At the ML-DFT (r2SCAN) level, crystalline HfYC2 on amorphous ZrO2 (remark: a learned potential made the glass) shows a unrelaxed work of separation of 4.3 J/m².
According to ML-DFT (r2SCAN), crystalline Hf3TaN4 in contact with a-ZrO2 (remark: a learned potential made the glass) has a unrelaxed work of separation of 1.6 J/m².
According to ML-DFT (r2SCAN), HfTi in contact with a-ZrO2 (remark: a learned potential made the glass) has a unrelaxed work of separation of 4.7 J/m².
According to ML-DFT (r2SCAN), crystalline Ru3Sc in contact with a-ZrO2 (remark: a learned potential made the glass) has a unrelaxed work of separation of 3.9 J/m².
According to ML-DFT (r2SCAN), crystalline YZrN2 on amorphous ZrO2 (remark: a learned potential made the glass) has a unrelaxed work of separation of 2.6 J/m².
At the ML-DFT (r2SCAN) level, CaSi in contact with a-HfO2 (remark: a learned potential made the glass) shows a unrelaxed work of separation of 2.5 J/m².
According to ML-DFT (r2SCAN), largely disordered Lu3W in contact with a-ZrO2, with 4.5 O/nm² at the interface (remark: a learned potential made the glass) has a unrelaxed work of separation of 4.9 J/m².
At the ML-DFT (r2SCAN) level, Al3Pb in contact with a-Al2O3, with 2 O/nm² at the interface (remark: a learned potential made the glass) shows a unrelaxed work of separation of 1.7 J/m².
At the ML-DFT (r2SCAN) level, crystalline Mo3Hf in contact with a-ZrO2 (remark: a learned potential made the glass) shows a unrelaxed work of separation of 3.5 J/m².
According to ML-DFT (r2SCAN), crystalline TiZr in contact with a-Al2O3 (remark: a learned potential made the glass) has a unrelaxed work of separation of 4.2 J/m².
According to ML-DFT (r2SCAN), Re3Pt in contact with a-HfSiO4 (remark: a learned potential made the glass) has a unrelaxed work of separation of 1.1 J/m².
According to ML-DFT (r2SCAN), Re3Os on amorphous Al2O3 with 2 O/nm² between them (remark: a learned potential made the glass) has a unrelaxed work of separation of 1.8 J/m².
At the ML-DFT (r2SCAN) level, Ca3Zn in contact with a-ZrO2, with 7 O/nm² at the interface (remark: a learned potential made the glass) shows a unrelaxed work of separation of 3.4 J/m².
At the ML-DFT (r2SCAN) level, W3La in contact with a-HfO2, with 4.5 O/nm² at the interface (remark: a learned potential made the glass) shows a unrelaxed work of separation of 3.0 J/m².
At the ML-DFT (r2SCAN) level, Co3Mo in contact with a-HfSiO4 (remark: a learned potential made the glass) shows a unrelaxed work of separation of 1.3 J/m².
According to ML-DFT (r2SCAN), Al3Cd on amorphous HfO2 with 4.5 O/nm² between them (remark: a learned potential made the glass) has a unrelaxed work of separation of 3.2 J/m².